Task: estimate the ML-r2SCAN with HSE06 band edges result for a Cl dopant on an O site in orthorhombic SrSi2O5 [Pnma] (growth conditions most conducive to defect formation) (remark: further charges may be stable).
Answer: formation energy with Fermi level in mid gap 1.09 eV

Q: What does ML-r2SCAN+rVV10 with HSE06 band edges give for a La dopant on a Ba site in cubic barium monoselenide [F-43m] (growth conditions most conducive to defect formation) (remark: further charges may be stable)?
A: The formation energy with Fermi level in mid gap is -0.31 eV.

Task: estimate the ML-r2SCAN with HSE06 band edges result for a La dopant on a Ba site in orthorhombic Ba4BeSi2N6 [Fddd] (growth conditions most conducive to defect formation) (remark: further charges may be stable).
Answer: formation energy with Fermi level in mid gap -0.48 eV

Task: estimate the ML-r2SCAN with HSE06 band edges result for interstitial S in BeS [R3m] (in the growth that favours it most) (remark: further charges may be stable).
Answer: formation energy with Fermi level in mid gap 3.95 eV

Q: What does ML-r2SCAN with HSE06 band edges give for a Ni dopant on a Sn site in tetragonal BeSnAs2 [I-42d] (growth conditions most conducive to defect formation) (remark: further charges may be stable)?
A: The formation energy with Fermi level in mid gap is 1.57 eV.

Q: What does ML-r2SCAN with HSE06 band edges give for a missing Gd atom in orthorhombic Gd3SbO7 [Cmcm] (growth conditions most conducive to defect formation) (remark: further charges may be stable)?
A: The formation energy with Fermi level in mid gap is 1.58 eV.

Task: estimate the ML-r2SCAN+rVV10 with HSE06 band edges result for a Sc dopant on a Sn site in wurtz-kesterite Ag2CdSnS4 (growth conditions most conducive to defect formation) (remark: further charges may be stable).
Answer: formation energy with Fermi level in mid gap 1.12 eV

Task: estimate the ML-r2SCAN with HSE06 band edges result for a Be interstitial in monoclinic Na4Be7CdS6 [C2/m] (growth conditions most conducive to defect formation) (remark: further charges may be stable).
Answer: formation energy with Fermi level in mid gap 2.50 eV

Task: estimate the ML-r2SCAN with HSE06 band edges result for interstitial Te in Ag2GeTeS2 [Imm2] (in the growth that favours it most) (remark: further charges may be stable).
Answer: formation energy with Fermi level in mid gap 1.31 eV

Task: estimate the ML-r2SCAN with HSE06 band edges result for a Be interstitial defect in Aurivillius-phase Bi2W2O9 [Pbcn] (growth conditions most conducive to defect formation) (remark: further charges may be stable).
Answer: formation energy with Fermi level in mid gap -0.72 eV

Q: What does ML-r2SCAN with HSE06 band edges give for a Li dopant on a Zn site in orthorhombic Hg2ZnS3 [Cmc2_1] (growth conditions most conducive to defect formation) (remark: further charges may be stable)?
A: The formation energy with Fermi level in mid gap is 0.28 eV.

Q: What does ML-r2SCAN with HSE06 band edges give for Bi on Pb's site in Pb3ZrTi2O9 [Pmm2] (in the growth that favours it most) (remark: further charges may be stable)?
A: The formation energy with Fermi level in mid gap is -0.14 eV.